Learned estimates of DFT results for known or invented materials.

ML-r²SCAN run on BaAl2ZrO6 (space group Pbcn, No. 60) finished: heat of formation = -3.41 eV per atom
ML-r²SCAN run on Cu host with O solute at T = 500 K finished: free energy of grain boundary segregation = -0.87 eV
ML-r²SCAN run on CoRhSi (space group Pnma, No. 62) finished: bulk modulus B_0 = 222 GPa
ML-HSE06 on a learned potential's paths run on GaAlN2 (space group Pna21, No. 33), aluminum vacancy hopping, ion charge: 3, path: the easiest finished: migration barrier = 2.36 eV
ML-r²SCAN run on Ca5Rh12Ga7 (space group R-3m, No. 166) finished: plasma energy ħω_p = 3.14 eV
ML-r²SCAN run on SrSnO3 (space group Cmcm, No. 63), (130) facet finished: E_surf = 0.95 J/m2
ML-r²SCAN run on Mg17Al12Cu3Ag2 (space group P2/m, No. 10), Al_Mg–Mg_Al double antisite, charge: 0 finished: site-exchange energy for two neighboring atoms = 0.04 eV
ML-r²SCAN run on Ca2MgRuO6 (space group P21/c), (010) surface finished: work function = 5.65 eV